Estimated by a model fitted to DFT

Co2MnGa(100)/Cu3NbS4(100) interface by ML-r2SCAN+rVV10 (remark: this method failed a lab check: work of separation) => interface separation energy 1.9 J/m²
Ni2Ge(001)/Sr2NBr(0001) interface by ML-r2SCAN+rVV10 (remark: this method failed a lab check: work of separation) => interface separation energy 0.8 J/m²
Mo2B(211)/Cu3TaSe4(100) interface by ML-r2SCAN+rVV10 (remark: this method failed a lab check: work of separation) => interface separation energy 1.7 J/m²
Pm-3m HoHg(111) on P42/mnm CoGa3(001) by ML-r2SCAN+rVV10 => interface separation energy 2.8 J/m²
TiO2(110) (P42/mnm)/CaCN2(01-12) interface by ML-r2SCAN+rVV10 => interface separation energy 0.7 J/m²
YbIn(110)/PbSe(110) interface by ML-r2SCAN+rVV10 (remark: this method failed a lab check: work of separation) => interface separation energy 1.2 J/m²
LaS(100)/GaAs(110) interface by ML-r2SCAN+rVV10 (remark: this method failed a lab check: work of separation) => interface separation energy 1.1 J/m²
La(111) on BaO-terminated BaZrO3(001) by ML-r2SCAN+rVV10 (remark: this method failed a lab check: a work of adhesion's change between two substrates) => work of interfacial separation per unit area 1.1 J/m²
P63/mmc Hf(0001) on R-3m RbLuO2(10-14) by ML-r2SCAN+rVV10 (remark: this method failed a lab check: work of separation) => interface separation energy 1.2 J/m²
GaSb(111)A/Ca2PI(0001) interface by ML-r2SCAN+rVV10 => interface separation energy 0.5 J/m²
P63/mcm Ti5Si3(10-11) on Pm-3m TiRu(110) by ML-r2SCAN+rVV10 => interface separation energy 4.1 J/m²
CrN(100)/BaCu2O2(001) interface by ML-r2SCAN+rVV10 => interface separation energy 1.4 J/m²
Sr3Sn2O7(100)/NiCl2(0001) interface by ML-r2SCAN+rVV10 => interface separation energy 0.3 J/m²
R-3m BaSiF6(10-10) on P21 HfZrO4(001) [ferroelectric hafnia (100)] by ML-r2SCAN+rVV10 => interface separation energy 0.7 J/m²
P63/mmc Pt2Si3(0001) on Pm-3m Ni3Si(110) by ML-r2SCAN+rVV10 => interface separation energy 4.3 J/m²
CoSi(110)/TiN(100) interface by ML-r2SCAN+rVV10 => interface separation energy 1.7 J/m²
Er(10-11)/ScB2(11-20) interface by ML-r2SCAN+rVV10 => interface separation energy 3.4 J/m²
MgIn2S4(100)/BaMoO4(112) interface by ML-r2SCAN+rVV10 => interface separation energy 0.6 J/m²
Al3Sc(111) on N-terminated Ta2N(0001) by ML-r2SCAN+rVV10 (remark: this method has passed no lab check, and failed one on pairs that react) => work of interfacial separation per unit area 3.1 J/m²
Hf3Si2(110)/Pd2Ge(10-10) interface by ML-r2SCAN+rVV10 => interface separation energy 4.2 J/m²
Se(10-10)/Ca3VN3(010) interface by ML-r2SCAN+rVV10 => interface separation energy 0.8 J/m²
KLaTe2(10-14)/OsSi(100) interface by ML-r2SCAN+rVV10 => interface separation energy 1.8 J/m²
CuS2(110)/BiInO3(100) interface by ML-r2SCAN+rVV10 (remark: this method failed a lab check: work of separation) => interface separation energy 1 J/m²
KZnF3(100)/LiCl(100) interface by ML-r2SCAN+rVV10 => interface separation energy 0.5 J/m²
P6/mmm BaAg5(0001) on P63/mmc Zr3Al3C5(0001) by ML-r2SCAN+rVV10 => interface separation energy 2.1 J/m²
P4/mbm V3B2(110) on Pm-3m Ca3SnO(110) by ML-r2SCAN+rVV10 (remark: this method failed a lab check: work of separation) => interface separation energy 2 J/m²
ScPd3(100)/Yb(110) interface by ML-r2SCAN+rVV10 => interface separation energy 2.7 J/m²
Pt2Ge3(201)/ZrH2(101) interface by ML-r2SCAN+rVV10 => interface separation energy 2.3 J/m²
Y(0001) on Sc-ended ScB2(0001) (aluminium diboride structure) by ML-r2SCAN+rVV10 (remark: this method has passed no lab check, and failed one on pairs that react) => work of interfacial separation per unit area 2.4 J/m²
WO3(001)/Cu3NbS4(100) interface by ML-r2SCAN+rVV10 => interface separation energy 0.5 J/m²
Pt(001) on Sc-terminated ScB2(0001) by ML-r2SCAN+rVV10 (remark: this method has passed no lab check, and failed one on pairs that react) => work of interfacial separation per unit area 6.1 J/m²
Cr3C(001)/MnO2(101) interface by ML-r2SCAN+rVV10 (remark: this method failed a lab check: work of separation) => interface separation energy 4.3 J/m²